Surrogate-model predictions for materials that may not exist (not first-principles results)

When Ca2B2O5 (P21/c) is calculated with ML-DFT (r2SCAN), the me* is 0.57 m0.

When Li2ZrN2 (Pc, No. 7) is calculated with ML-DFT (r2SCAN), the me* is 0.86 m0.

We ran ML-r²SCAN+rVV10 on LiAg2SbMo3S13 (P-1) and found that its me* is 2.9 m0.

We ran ML-r²SCAN+U on ZnWO3F2 (Cmcm, No. 63) and found that its me* is 1.69 m0.

We ran ML-DFT (r2SCAN) on PtSn2O6 (P4_2/mnm, No. 136) and found that its me* is 0.39 m0.

When Sr3As2 (P3_221, No. 154) is calculated with ML-r²SCAN+rVV10, the me* is 0.257 m0.

When SmAgUO5 (P21) is calculated with ML-DFT (r2SCAN), the me* is 28 m0.

When C30H44Se4 (P-1) is calculated with ML-r²SCAN+rVV10, the me* is 3.4 m0.

We ran ML-r²SCAN+rVV10 on SrDy4PbS8 (Fd-3m, No. 227) and found that its me* is 0.71 m0.

When AlGeAs (Imm2, No. 44) is calculated with ML-r²SCAN+rVV10, without spin-orbit coupling, over all directions, the me* is 0.32 m0.

When Li(H3VO4)(H2VO4) (P-1, No. 2) is calculated with ML-DFT (r2SCAN), the me* is 12.0 m0.

We ran ML-r²SCAN+rVV10 on RbSc5Se8 (C2/m, No. 12) and found that its me* is 0.93 m0.

We ran ML-r²SCAN+U on SrMgMnO4 (I4mm, No. 107) and found that its me* is 0.49 m0.

When FrSeO2F (P2_1/m, No. 11) is calculated with ML-DFT (r2SCAN), the me* is 1.34 m0.

When MnCdSe2 (P3m1, No. 156) is calculated with ML-r²SCAN+rVV10, the me* is 0.193 m0.

We ran ML-DFT (r2SCAN) on K4Ag2BiP (P6_3/mmc, No. 194) and found that its me* is 0.257 m0.

We ran ML-r²SCAN+rVV10 on Y4TiF16 (P-1, No. 2) and found that its me* is 30 m0.

When BiSb(PO4)2 (Pm, No. 6) is calculated with ML-DFT (r2SCAN), the me* is 1.26 m0.

We ran ML-DFT (r2SCAN) on Na2Bi2O2SeS (Cc, No. 9) and found that its me* is 0.36 m0.

When Sr(CsF2)2 (Fddd, No. 70) is calculated with ML-DFT (r2SCAN), the me* is 0.49 m0.

When SrCa16Mg7H48 (P-1, No. 2) is calculated with ML-DFT (r2SCAN), the me* is 1.08 m0.

We ran ML-r²SCAN+rVV10 on Rb2Cd3TiAs4 (C222, No. 21) and found that its me* is 0.92 m0.

We ran ML-DFT (r2SCAN) on Lu3Y5O12 (P1, No. 1) and found that its me* is 0.53 m0.

When C15H15N5O3Hg (P-1, No. 2) is calculated with ML-r²SCAN+rVV10, the me* is 5.3 m0.

We ran ML-r²SCAN+U on NaCoPtO4 (Pmmn, No. 59) and found that its me* is 1.62 m0.

We ran ML-r²SCAN+U on Cs2WF7 (C2/c, No. 15) and found that its me* is 22.7 m0.

We ran ML-r²SCAN+rVV10 on AgZnBr3 (C2/m) and found that its me* is 0.31 m0.

When Ag2Ta4O11 (R-3c) is calculated with ML-DFT (r2SCAN), the me* is 0.86 m0.

When RaAl2O4 (P6_122, No. 178) is calculated with ML-DFT (r2SCAN), the me* is 0.41 m0.

We ran ML-DFT (r2SCAN) on Hf2N2S (Immm) and found that its me* is 0.60 m0.

When Ca2MnBiO6 (P2_1/m, No. 11) is calculated with ML-r²SCAN+U, the me* is 0.97 m0.

When C24H40O6 (P-1, No. 2) is calculated with ML-r²SCAN+rVV10, the me* is 7.4 m0.